- Mg16ZrSn15P32 (I-4), (103) surface: ML-r²SCAN surface energy 0.9 J/m²
- Cu₂Ca₆Bi (Fmmm), Bi_Cu + Cu_Bi antisite pair, charge: 0: ML-r²SCAN energy to exchange two nearby atoms 0.9 eV
- Ag4CaAl10O16(OH)4 (Pnc2): ML-r²SCAN electron effective mass 0.7 electron masses
- β-Ti, isolated Mg solute atom: ML-r²SCAN heat of solution from its element 0.6 eV
- In₃Sn₉Pd₄ (Fmmm): ML-r²SCAN bulk modulus 71 GPa
- trigonal Ta₂C(101̄0)/orthorhombic RbO(011): ML-r2SCAN+rVV10 with HSE06 band edges (remark: this method failed a lab check) electron barrier 2.4 eV
- LaF₃ (Pnma), F-site Te (TeF): ML-r2SCAN with HSE06 band edges (remark: further charges may be stable) transition level above valence band (+1/0) 3.9 eV
- Cd(ClO3)2·H2O (C2/c), F on O's site: ML-HSE (remark: further charges may be stable) transition level above valence band (0/-1) 3.6 eV